Estimates, from a fitted model

For each compound: ML-estimated band gap [electronvolts]; ML-estimated shear modulus [GPa]; ML-estimated melting point [K]
Rb2SCl6: 2.6 8.1 759
Ga2Na2Te3Se: 1.6 11.1 1012
RbH4C4SeO6F3: 3.9 7.2 410
Y1.94Eu0.06O2S: 4.7 66 2361
NbMgNO2 (Pm-3m): 2.5 93 1888
Zn0.0168Ga0.75Ni0.0032B0.23N: 3.8 127 1956
Mg3ZnGd2SO6: 4.5 73 1976
Pb3Nb2ZnO9: 3.2 49.0 1418
SiSbIr0.1Te2.9: 0.56 14.9 862
Ru6Nd14Na3S36: 1.1 32.6 1568
TlScO2: 2.5 44.6 1668
ErNaTe2: 2.2 20.0 1573
Mg0.79Ga1.21O3: 5.3 87 2052
EuGa2Se0.2Te3.8: 1.2 16.1 1131
Sn2Y2S7: 1.6 31.7 1340
MnAgTeO6: 1.2 35.9 1084
Ga3Cu0.25Ag0.75Te5: 1.0 19.3 1035
PbRb(ZrSe4)2: 1.3 13.4 1114
Pt0.9118Co0.0582S2: 0.9 35.4 1258
ZnCaSeO: 3.5 31.2 1585
BaN2Ti0.15Zr0.85: 1.8 45.0 1925
K2SrTa1.97Nb0.03O7: 3.8 65 1809
Zn4V2Mg6P3N15: 3.0 74 1704